# Values estimated by a neural network for materials that may not exist

With ML-HSE06 hybrid DFT, we obtain for the (110) surface of cubic Ba2ZnTeO6 [Fm-3m, No. 225] (from the bulk band edges) an ionization potential of 7.45 eV.
With ML-r2SCAN+rVV10, we obtain for Cs24BaAg2Te5Se9 [Pnma] a static dielectric constant of 8.4.
Calculations on the (100) surface of monoclinic Mg6As2S [C2/m, No. 12] with ML-r2SCAN meta-GGA yield a specific surface energy of 0.54 J/m^2.
Calculations on Os(0001) on LiCl(001) (rock salt structure) with ML-r2SCAN+rVV10 with HSE06 band edges yield an electron barrier height of 4.29 eV.
Calculations on Hf on La's site in LaCuTeS [P21/c] with ML-r2SCAN with HSE06 band edges (remark: further charges may be stable) yield an acceptor ionization energy (0/-) of 1.20 eV.
Calculations on the (11-21) surface of hexagonal ThNiAl [P-62m, No. 189] with ML-r2SCAN meta-GGA yield a work function φ of 3.53 eV.
With ML-r2SCAN meta-GGA, we obtain for the (023) surface of orthorhombic Ti4HgN2 [Cmcm, No. 63] a work function φ of 3.66 eV.
With an ML model of a learned potential, we obtain for melt-quenched amorphous Ge28As17Te37Se18 a ρ_mass of 4.91 g/cc.
Calculations on Br at the Se position in triclinic Bi4(P2Se6)3 [P-1, No. 2] with ML-r2SCAN+rVV10 with HSE06 band edges (remark: further charges may be stable) yield an acceptor ionization energy (0/-) of 1.46 eV.
Calculations on tetragonal Sc4Co4Te [I4/mmm, No. 139] with ML-r2SCAN+rVV10, quasi-harmonic to first order yield a r²SCAN orientation-averaged coefficient of linear thermal expansion at room temperature of 11.7 ×10⁻⁶ K⁻¹.
Calculations on a Bi3Co electrode on a-SiO2 with ML-r2SCAN meta-GGA (remark: a learned potential made the glass) yield an unrelaxed W_ad of 0.04 J/m^2.
Calculations on orthorhombic CsYMgTe3 [Cmcm, No. 63] with ML-r2SCAN+rVV10 yield a valence-band hole effective mass of 0.60 m_0.
With ML-r2SCAN meta-GGA, we obtain for the (102) surface of MnInCrS4 [P4122] a specific surface energy of 0.69 J/m^2.
Calculations on rhombohedral CoNi2PdAl4 [R-3m, No. 166] with ML-r2SCAN meta-GGA yield a ΔE_f of -0.65 eV/atom.
Calculations on Y2CaCu [P4/mmm] with ML-r2SCAN meta-GGA yield a shear modulus G of 22.2 GPa.
With ML-r2SCAN+rVV10, we obtain for a neutral S vacancy defect in orthorhombic BaPrSn2S6 [Pmc2_1, No. 26] (S-rich limit) a formation energy E_f of 1.22 eV.